Crystal; Space group; Case; Method; Remark; Result
Ag3HgRu3CO12; No. 65; -; ML-r²SCAN; -; plasma frequency 1.56 eV
Ba13Y13Cu4Ni11Pd11Pb26; No. 143; -; ML-r²SCAN; -; G 27.7 GPa
YFe4Ge6(110) surface; No. 121; -; ML-r²SCAN; -; vacuum work function 4.13 eV
interface between CuPd (110) and γ-LiAlO2-structured LiAlO2 (100); -; -; ML-r2SCAN+rVV10 with HSE06 band edges; -; φBn 2.71 eV
Ca2AuIn7; P-4m2; -; ML-r²SCAN; -; formation energy per atom -0.37 eV per atom
Ca2ZrVO6; No. 14; -; ML-r2SCAN+U; -; mh* 6.6 m_e
KCaIrH6; No. 8; temperature: 300; ML-r2SCAN+rVV10; -; isotopically pure average lattice thermal conductivity at 300 K (r2SCAN, BTE) 5.1 W/m·K
Mg5FeCo3Ge6Ir; No. 123; -; ML-r²SCAN; -; K0 104 GPa
CaIrGe3(110) surface; No. 107; -; ML-RPBE; -; ΔE_ads(OOH) at the RPBE level 2.54 eV
K4MnO4; No. 2; -; ML-G0W0 with spin-orbit coupling; -; estimated VBM–CBM gap 2.86 eV
melt-quenched amorphous Hf–Ca–O–N (34.4 at.% Hf, 2.6 at.% Ca, 46 at.% O and 17 at.% N); -; -; ML-r²SCAN; a learned potential made the glass; εs 21.8
film of V4As3 on ZnO (000-1); -; -; ML-r²SCAN; -; areal energy density of the interface 0.27 J m⁻²